Surrogate-model predictions for materials that may not exist (not simulated directly)

Task: estimate the ML-r2SCAN meta-GGA result for HfNiO5 (space group C2/c, #15).
Answer: shear elastic modulus 68 GPa

Task: estimate the ML-r2SCAN+U result for CeOF (space group P4_12_12, #92).
Answer: shear elastic modulus 45.6 GPa

Task: estimate the ML-r2SCAN meta-GGA result for ZrTaGa2 (space group Pnma).
Answer: shear elastic modulus 87 GPa

Q: What does ML-r2SCAN+rVV10 give for TaPO5 (space group C2/c, #15)?
A: The shear elastic modulus is 70 GPa.

Task: estimate the ML-r2SCAN meta-GGA result for Ag6BaP2 (space group P4/mmm, #123).
Answer: shear elastic modulus 24.0 GPa

Task: estimate the ML-r2SCAN meta-GGA result for MgSr2P2 (space group R-3c, #167).
Answer: shear elastic modulus 30.2 GPa

Q: What does ML-r2SCAN+rVV10 give for CdSn2Cl6 (space group C2/m)?
A: The shear elastic modulus is 8.5 GPa.

Q: What does ML-r2SCAN meta-GGA give for Al12NiSc4 (space group Im-3m, #229)?
A: The shear elastic modulus is 71 GPa.

Task: estimate the ML-r2SCAN meta-GGA result for CsLiZrS3 (space group Cm).
Answer: shear elastic modulus 20.7 GPa

Q: What does ML-r2SCAN+rVV10 give for Pa2ThKO3N3 (space group C2/m, #12)?
A: The shear elastic modulus is 43.1 GPa.

Task: estimate the ML-r2SCAN meta-GGA result for InZr2Th4N4 (space group Cmcm, #63).
Answer: shear elastic modulus 70 GPa

Q: What does ML-r2SCAN+rVV10 give for Y2Se5 (space group Cmcm, #63)?
A: The shear elastic modulus is 33.1 GPa.